# Values estimated by a neural network for materials that may not exist (not first-principles results)

## YPtSb (F-43m), at 300 K
ML-r²SCAN+rVV10 results
phonon thermal conductivity of the isotopically pure crystal: 5 W/mK

## tetragonal copper manganese tin sulfide (Cu₂MnSnS₄) (I4̄2m, No. 121), at T = 300 K
ML-r²SCAN+rVV10 results
phonon thermal conductivity of the isotopically pure crystal: 7 W/mK

## tetragonal Ba₃GeO (P4̄2₁c, No. 114), at T = 300 K
ML-r²SCAN results
phonon thermal conductivity of the isotopically pure crystal: 0.9 W/mK

## monoclinic PtAu₂Cl₈ (P2₁/m, No. 11), at T = 300 K
ML-r²SCAN+rVV10 results
phonon thermal conductivity of the isotopically pure crystal: 1.2 W/mK

## monoclinic SrCaSc₂O₅ (P2₁/m, No. 11), at T = 300 K
ML-r²SCAN results
phonon thermal conductivity of the isotopically pure crystal: 4 W/mK

## Cu2MgSiSe3O (P-1), at 300 K
ML-r²SCAN results
phonon thermal conductivity of the isotopically pure crystal: 1.8 W/mK

## trigonal Be₄Ag₄Sn₂As₄S₁₃ (P31m, No. 157)
ML-r²SCAN+rVV10 results
isotopically pure average lattice thermal conductivity at 300 K (r2SCAN, BTE): 0.9 W/mK

## Rb2PtI2O10 (P-1), at 300 K
ML-r²SCAN results
phonon thermal conductivity of the isotopically pure crystal: 1.8 W/mK